* Cmcm Ta3N5(001) on P-3m1 Nd2O3(0001): ML-r2SCAN+rVV10 (remark: this method failed a lab check) work of separation 1.95 J/m²
* Fm-3m PbTe(111) on Fd-3m Si(100), fit 4: ML-r2SCAN+rVV10 (remark: this method failed a lab check) work of separation 1.03 J/m²
* YbHg(100) (Pm-3m) on ZrN(100) (Fm-3m): ML-r2SCAN+rVV10 (remark: this method failed a lab check) work of separation 1.71 J/m²
* InBi(001) (P4/nmm) on HfO2(001) (P42/nmc): ML-r2SCAN+rVV10 (remark: this method failed a lab check) work of separation 0.32 J/m²
* BaS3(100) (P-421m) on Cu(110) (Fm-3m): ML-r2SCAN+rVV10 (remark: this method failed a lab check) work of separation 1.76 J/m²
* KLaTe2(0001) (R-3m) on ZrRu(111) (Pm-3m): ML-r2SCAN+rVV10 (remark: this method failed a lab check) work of separation 0.94 J/m²
* C(0001) (P63/mmc) on Cr3Si(100) (Pm-3n): ML-r2SCAN+rVV10 (remark: this method failed a lab check) work of separation 1.00 J/m²
* ZrO2(111) (Fm-3m) on MgGa9N(10-11) (R-3m): ML-r2SCAN+rVV10 (remark: this method failed a lab check) work of separation 0.93 J/m²
* InGa3N4(010) (Cm) [wurtzite (11-20)] on PbSe(110) (Fm-3m): ML-r2SCAN+rVV10 (remark: this method failed a lab check) work of separation 0.87 J/m²
* ZnAl2O4(100) (Fd-3m) on Ga2O3(100) (C2/m): ML-r2SCAN+rVV10 (remark: this method failed a lab check) work of separation 1.32 J/m²
* I-4 Zr3Te(110) on Fm-3m Fe3Al(110), fit 3: ML-r2SCAN+rVV10 (remark: this method failed a lab check) work of separation 3.87 J/m²
* Be(0001) (P63/mmc) on AlP(111)A (F-43m): ML-r2SCAN+rVV10 (remark: this method failed a lab check) work of separation 1.52 J/m²